# ML estimates for materials that may not exist (not simulated directly)

When a neutral missing Cu atom (V_Cu) in Cu3AlS4 in I-42m (μ_Cu at the Cu-rich limit) is calculated with ML-r2SCAN, the formation enthalpy is 1.9 eV.
When the Rh/ZnO(000-1) metal-semiconductor junction is calculated with ML-r2SCAN, the interfacial energy σ is 2.0 J m⁻².
When a-Si0.49Se0.46Te0.05 is calculated with ML-r²SCAN+rVV10 (remark: a learned potential made the glass), the Young's modulus is 29 GPa.
We ran ML-r2SCAN on the Mo3Ga/InGaAs2(001) metal-semiconductor junction and found that its interfacial energy σ is 1.3 J m⁻².
When a film of L10 MnPt(110) on cubic GaAs(111)A, coincidence cell 4 is calculated with ML-r²SCAN+rVV10 (remark: this method failed a lab check), the interface separation energy is 2.1 J m⁻².
We ran ML-r2SCAN on Ba3MoO6 in P21/c and found that its clamped-ion dielectric permittivity ε(∞) is 4.5.
When LiCu2Zn2 in Cmcm is calculated with ML-r2SCAN, the intraband plasma frequency is 7.9 eV.
When Sr2MnTaO6 in P21/c is calculated with ML-r²SCAN+U, the shear elastic modulus is 81 GPa.
When Ba21TiAl30Mo11 in R-3m is calculated with ML-r2SCAN, the bulk modulus B is 40 GPa.
When a (0 0 1)-oriented surface of Ra4U2O in I4/mmm is calculated with ML-RPBE, the DFT-RPBE adsorption energy E_ads of N is -1.2 eV.
When a (1 0 0)-oriented surface of P7Pb16N7O2 in Fm-3m is calculated with ML-r2SCAN, the E_surf is 0.2 J m⁻².
We ran ML-r²SCAN+rVV10 on a (1 0 -1)-oriented surface of Y4SiTe3 in P2/c and found that its electron work function is 3.2 eV.
When interstitial H in CaSnTeO6 in P312 is calculated with an ML model of the study of a defect (r²SCAN, against HSE06's band edges, with one trapped carrier's self-interaction removed) (remark: further charges may be stable), the defect formation energy (DFE) with E_F at the center of the band gap, under defect-favoring growth conditions is 0.0 eV.
We ran ML-r²SCAN with HSE06 band edges on a missing Mo atom (V_Mo) in MoO3 (molybdenum(VI) oxide) in Pbcn (under the most favorable growth conditions for the defect) (remark: further charges may be stable) and found that its defect formation energy E^f for a mid-gap Fermi level is 7.1 eV.
We ran ML-r2SCAN on Cs15Cr5Si3Ge9 in P1 and found that its predicted energy band gap is 0.0 eV.
We ran ML-HSE06 on SrYAl3S7 in Cmm2 and found that its clamped-ion dielectric permittivity ε(∞) is 4.6.